Estimated by a model fitted to DFT

surrogate r²SCAN+rVV10 run on Mo5Si3(101)/Cr(110) interface (remark: this method has passed no lab check, and failed one on pairs that react) finished: interface separation energy = 4.1 J m⁻²
surrogate r²SCAN+rVV10 run on ZrGe2(010) (Cmcm) on BiTi8O7(010) (Cmmm) finished: work of separation per unit area = 2 J m⁻²
surrogate r²SCAN+rVV10 run on LaRu2(110) (Fd-3m) on PrAlO3(11-20) (R-3c) (remark: this method failed a lab check: work of separation) finished: work of separation per unit area = 2.1 J m⁻²
surrogate r²SCAN+rVV10 run on ScSe(100) (Fm-3m) on SrTiO3(110) (Pm-3m) (remark: this method failed a lab check: work of separation) finished: work of separation per unit area = 1.3 J m⁻²
surrogate r²SCAN+rVV10 run on HfB2(10-11) (P6/mmm) on Ni3Si(111) (Pm-3m) finished: work of separation per unit area = 4.1 J m⁻²
surrogate r²SCAN+rVV10 run on P-3m1 HfTe2(0001) on Pm-3m VRh3(110) finished: work of separation per unit area = 1.6 J m⁻²
surrogate r²SCAN+rVV10 run on ReB2(11−20)/Pt(111) interface (remark: this method has passed no lab check, and failed one on pairs that react) finished: interface separation energy = 4.8 J m⁻²
surrogate r²SCAN+rVV10 run on HfN(110)/Pd(111) interface (remark: this method has passed no lab check, and failed one on pairs that react) finished: interface separation energy = 4.2 J m⁻²
surrogate r²SCAN+rVV10 run on Pm-3m LaCd(110) on P6/mmm YSi2(10-11) finished: work of separation per unit area = 2 J m⁻²
surrogate r²SCAN+rVV10 run on Nb3Pt(110) (Pm-3n) on Lu2WO6(101) (P2/c) (remark: this method failed a lab check: work of separation) finished: work of separation per unit area = 2.8 J m⁻²
surrogate r²SCAN+rVV10 run on Ni3C(01-12) (R-3c) on TbHg(111) (Pm-3m) finished: work of separation per unit area = 3.6 J m⁻²
surrogate r²SCAN+rVV10 run on YCo5(0001) (P6/mmm) on CsCuO(110) (Cmcm) (remark: this method failed a lab check: work of separation) finished: work of separation per unit area = 0.5 J m⁻²
surrogate r²SCAN+rVV10 run on NbO(100) (Pm-3m) on Li2S(110) (Fm-3m) (remark: this method failed a lab check: work of separation) finished: work of separation per unit area = 1 J m⁻²
surrogate r²SCAN+rVV10 run on Pm-3m CoGa(110) on Pnma IrGe(001) finished: work of separation per unit area = 2.5 J m⁻²
surrogate r²SCAN+rVV10 run on K3Bi(10-11) (P63/mmc) on Tl2O(0001) (R-3m) finished: work of separation per unit area = 0.4 J m⁻²
surrogate r²SCAN+rVV10 run on RuSi(100) (P213) on SrSi6N8(100) (Imm2) finished: work of separation per unit area = 2.6 J m⁻²
surrogate r²SCAN+rVV10 run on P4/mmm FePt(001) on R-3m RbSmO2(10-11) (remark: this method failed a lab check: work of separation) finished: work of separation per unit area = 0.7 J m⁻²
surrogate r²SCAN+rVV10 run on CuAu3(100) (Pm-3m) on Ca3SnO(110) (Pm-3m) (remark: this method failed a lab check: work of separation) finished: work of separation per unit area = 2.1 J m⁻²
surrogate r²SCAN+rVV10 run on Nb(110) (Im-3m) on BaTe2(112) (I4/mcm) (remark: this method failed a lab check: work of separation) finished: work of separation per unit area = 2.1 J m⁻²
surrogate r²SCAN+rVV10 run on LiF(001)/Sr(111) interface (remark: this method failed a lab check: a work of adhesion's change between two substrates) finished: interface separation energy = 0.2 J m⁻²
surrogate r²SCAN+rVV10 run on F-43m NbRuSb(110) on Fm-3m Mg2Si(110) finished: work of separation per unit area = 2.5 J m⁻²
surrogate r²SCAN+rVV10 run on YMg(100) (Pm-3m) on TaNi2(110) (I4/mmm) finished: work of separation per unit area = 3.3 J m⁻²
surrogate r²SCAN+rVV10 run on P-3m1 TiSe2(0001) on P63/mmc Ti2AlN(10-10) finished: work of separation per unit area = 1.1 J m⁻²
surrogate r²SCAN+rVV10 run on MgAu(110) (Pm-3m) on Fe2B(101) (I4/mcm) finished: work of separation per unit area = 2.4 J m⁻²